Machine-learning estimates, not calculations

- ZnO, diffusing Cr interstitials [+2], wurtzite: ML-HSE06 migration enthalpy 1.03 eV
- HfO2, -1 state of diffusing N interstitials, polar orthorhombic: ML-estimated r2SCAN kinetic barrier to long-range diffusion 0.93 eV
- bixbyite In2O3, Na interstitial next to the Zr-on-In substitution: estimated HSE06 energy lowering upon pairing, Zr_In(+1) + Na_i(+1) → Zr_In–Na_i(+2) -0.33 eV
- diamond, Li_i defect immediately neighbouring S substituting for C: ML-estimated HSE06 binding energy at E_F = the conduction band's bottom 3.06 eV
- quartz (SiO2) (space group P3221), complex of Ga at a Si site and Re on the Si site: surrogate HSE06 fixed-charge binding energy for Ga_Si(-1) + Re_Si(-1) → Ga_Si–Re_Si(-2) -0.69 eV
- 4H-SiC, single Mg atom replacing Si and Ge occupying one C site side by side: ML-HSE06 complex binding energy with E_F at the valence band's top 1.43 eV
- wurtzite AlN, C on N's site next to Zn on Al's site: ML-HSE06 (remark: shallow levels aren't counted) position of the +4/+3 level above the VBM 0.85 eV
- wurtzite GaN, interstitial Co next to interstitial N: ML-estimated HSE06 binding energy for E_F pinned at mid-gap 0.73 eV